compound; symmetry; case; theory; remark; (0/-) charge transition level above the VBM [eV]
gamma-Sr₂GeSe₄; -; N_Se; ML-HSE06; further charges may be stable; 0.81
MnZn₃Se₄ (manganese zinc selenide); No. 115; Va_Mn; ML-HSE06; further charges may be stable; 0.70
K₂Al₂O₃F₂; No. 12; Va_F; ML-HSE06; further charges may be stable; 5.46
KSb (potassium antimonide); No. 14; Ge_Sb; ML-DD-RSH-CAM; further charges may be stable; 1.05
In₄TiO₈ (indium titanium oxide); No. 146; Oᵢ; ML-r²SCAN with HSE06 band edges; further charges may be stable; 2.41
HgCd2Se2S; Cmc21; N on S's site; ML-r²SCAN+rVV10 with HSE06 band edges; further charges may be stable; 0.19
stannous telluride; No. 62; I_Te; ML-r²SCAN+rVV10 with HSE06 band edges; further charges may be stable; 0.65
Cu2MgSiTe3S; Cm; Al on Si's site; ML-r²SCAN+rVV10 with HSE06 band edges; further charges may be stable; 0.05
alpha-anhydrous magnesium sulfate; -; Li_Mg; ML-r²SCAN with HSE06 band edges; further charges may be stable; 1.80
Sr₂ZnSnO₅ (strontium zinc tin oxide); No. 36; N_O; ML-r²SCAN with HSE06 band edges; further charges may be stable; 1.91
TiS2; R-3m; Al on Ti's site; ML-DD-RSH-CAM; further charges may be stable; 0.00
KNa₂Ho₃Cd₃Te₃Se₆; No. 2; Cd_Ho; ML-r²SCAN+rVV10 with HSE06 band edges; "further charges may be stable; 4f levels left out"; 0.33
Sr₄Ni₃O₁₀ (strontium nickel oxide); No. 61; Sr_Ni; ML-HSE06; further charges may be stable; 1.02
MgGaAlO4; Imma; Mn on Mg's site; ML-HSE06; further charges may be stable; 5.76
Zn₃Mo₂O₉ (zinc molybdenum oxide); No. 11; Hᵢ; ML-HSE06; further charges may be stable; 4.07
ordered Ga₀.₇₅In₀.₂₅P; No. 146; Pᵢ; ML-r²SCAN with HSE06 band edges; further charges may be stable; 1.18
BaLaAuTe₃ (barium lanthanum gold telluride); No. 63; Al_Te; ML-DD-RSH-CAM; further charges may be stable; 0.85
Sc₃GaO₆ (scandium gallium oxide); No. 148; Mg_Ga; ML-r²SCAN with HSE06 band edges; further charges may be stable; 0.81
silver vanadium trioxide; No. 161; F_O; ML-r²SCAN with HSE06 band edges; further charges may be stable; 2.56
moskvinite KNa₂YSi₆O₁₅; -; F_O; ML-HSE06; further charges may be stable; 5.57
BaAuGaO₄ (barium gold gallium oxide); No. 52; Va_Ga; ML-r²SCAN with HSE06 band edges; further charges may be stable; 1.58
ordered Sn₀.₅Ge₀.₅Se; No. 160; Sb_Ge; ML-r²SCAN+rVV10 with HSE06 band edges; further charges may be stable; 0.12
indium trifluoride; No. 167; O_F; ML-HSE06; further charges may be stable; 4.30
Ba₃GaAs₃ (barium gallium arsenide); No. 64; As_Ga; ML-DD-RSH-CAM; further charges may be stable; 1.08